Machine-learning estimates, not calculations

Task: estimate the ML-HSE06 result for Ca occupying one Hf site and Cd occupying one Hf site side by side in monoclinic HfO2.
Answer: Fermi-level-dependent binding energy at the conduction band's bottom -0.71 eV